ML estimates for materials that may not exist (not simulated directly):

CoYZn(0001) (space group P-6m2, hexagonal) by ML-r2SCAN -> r²SCAN ΔE_ads(H) -0.85 eV
ML WSe2 contacted by WSi2 (110) by ML-r2SCAN+rVV10 -> ideal work of separation (unrelaxed) 0.67 J/m^2
orthorhombic Mg2SiO4 (101)/cubic HfO2 (110) stack by ML-r2SCAN+rVV10 with HSE06 band edges -> ΔEv (film relative to the substrate) -0.57 eV
largely disordered SrTa on amorphous Al2O3 with 7 O/nm² between them by ML-r2SCAN (remark: a learned potential made the glass) -> work of separation W_sep without relaxation 2.46 J/m^2
Rh (111) on a ZnGa2O4 (001) substrate by ML-r2SCAN+rVV10 (remark: this method failed a lab check) -> work of separation (WoS) 1.44 J/m^2
non-crystalline HfO2-Y2O3 (molar ratio 69.3:30.7) by ML-r2SCAN (remark: a learned potential made the glass) -> DC dielectric constant 19.3
K4O12U3Y (space group Cmc2_1, orthorhombic) by ML-HSE06 -> estimated band gap 3.43 eV
RbSr2ReN4 (space group P21/m), (10-2) surface, from the bulk band edges by ML-r2SCAN -> ionization energy 2.72 eV
MnRh2Pt (space group P4/mmm) by ML-r2SCAN -> B0 224 GPa
CuO6Pd3 (space group Cmmm, orthorhombic) by ML-r2SCAN -> estimated band gap 0.00 eV
Al2O6Sr3 (space group P2_1, monoclinic) by ML-r2SCANh (remark: without LO-TO splitting) -> highest optical phonon frequency at Γ 863 cm^-1
GaInYb2 (space group P2_1/m, monoclinic) by ML-r2SCAN -> G 28.3 GPa
ML BiOI contacted by Sn (100) by ML-r2SCAN+rVV10 -> ideal work of separation (unrelaxed) 0.30 J/m^2
AgBiO3(021) (space group Cmmm, orthorhombic) by ML-r2SCAN -> WF 5.50 eV
Pt3Sn gate electrode on a-Al2O3 by ML-r2SCAN (remark: a learned potential made the glass) -> work of separation W_sep without relaxation 0.91 J/m^2
Ga4Nb4Ru (space group I4/mmm, tetragonal) by ML-r2SCAN+rVV10 -> G 77 GPa
CaTiO3/CaTi0.75Sn0.25O3 interface on a (001) LaAlO3 substrate by an ML model of a dielectric-dependent hybrid + spin-orbit coupling (remark: this method failed a lab check) -> ΔEv (first layer relative to the second layer) 0.26 eV
Ir4SnSi3 (space group Pm) by ML-r2SCAN -> B0 195 GPa
Li2S·5H2O(112) (space group Cmcm, orthorhombic) by ML-r2SCAN+rVV10 -> ionization energy 4.98 eV
TiPt8 in contact with GaAs (110) by ML-r2SCAN -> specific interface energy γi 0.22 J/m^2
Au2F8Hg (space group P2_1/c, monoclinic), neutral F vacancy (V_F), fluorine-rich environment by ML-r2SCAN -> ΔEf 2.42 eV
Ca5SnO6 (space group C2/m) by ML-r2SCAN+rVV10 (remark: without LO-TO splitting) -> highest optical phonon frequency at Γ 481 cm^-1
C2MoTi(10-13) (space group P6_3/mmc, hexagonal) by ML-r2SCAN -> WF 3.82 eV
NiPS (space group Pmn21), neutral S vacancy, S-rich by ML-r2SCAN+rVV10 -> ΔEf 1.78 eV